C<sub>24</sub>H<sub>38</sub>Si<sub>2</sub> (P-1) by ML-r2SCAN+rVV10 => Debye temperature 345 K
Ba<sub>2</sub>Hf<sub>7</sub>VIrPtO<sub>22</sub> (P-1) by ML-DFT (r2SCAN) => Debye temperature 390 K
Co<sub>3</sub>RuB<sub>4</sub> (Imm2) by ML-DFT (r2SCAN) => Debye temperature 681 K
anti-bixbyite magnesium nitride by ML-DFT (r2SCAN) => Debye temperature 787 K
Sr<sub>9</sub>Cr<sub>5</sub>O<sub>18</sub> (Cmc2<sub>1</sub>) by ML-r2SCAN+U => Debye temperature 496 K
CuH<sub>22</sub>C<sub>16</sub>N<sub>8</sub>O<sub>7</sub> (P-1) by ML-DFT (r2SCAN) => Debye temperature 341 K
La2Pt3IrSi4 (P-4m2) by ML-DFT (r2SCAN) => Debye temperature 313 K
LaNi<sub>4</sub>As<sub>2</sub> (P4<sub>2</sub>/mnm) by ML-DFT (r2SCAN) => Debye temperature 359 K